Estimates, from a fitted model

Table. ML-estimated ΔH_f [eV/atom].
In7La3: -0.57
Ca3(BO3)P: -2.66
Cs3Ni0.03Na0.97Mo2O8: -2.21
vanadium germanide (VGe3): -0.12
ZnBr2O6 (Pa-3, cubic): -0.36
vanadium arsenide (VAs6): -0.15
Co2La2SiO8: -2.77
Al0.68B0.32N: -1.45
S4F4: -1.02
SiSI4: -0.28
C2I9Br: 0.32
Hf6C5Se: -1.20
La2N (R-3m): -1.08
beryllium germanide (Be2Ge): -0.09
Li3BSe2: -0.96
Cl4O: -0.17
Mo-Pt compound Mo1.34Pt1.66: -0.31
rubidium cadmium fluoride (Rb4CdF6) (R-3c, rhombohedral): -2.79
K2Ge(BrO3)6: -0.43
lithium aluminum hydride (Li3Al2H9): -0.22
C3N2SeBr: 0.40
W-Co compound WCo2: -0.02
cadmium germanide (CdGe): 0.07
cesium potassium neodymium chloride (Cs2KNdCl6): -2.48
Cu-Sn compound CuSn4: -0.04
zinc silicide (Zn17Si12): -0.01
Ce2Ni3V2Pb3O17: -2.08
rubidium dysprosium potassium chloride (Rb2DyKCl6): -2.44
potassium silver telluride (KAgTe) (Pnma, orthorhombic): -0.71
Mn-Pt compound Mn2.4Pt0.6: -0.27
gadolinium lanthanum cobalt oxide (Gd0.25La0.75CoO2.968): -2.60
BaIO (P4/nmm, tetragonal): -2.44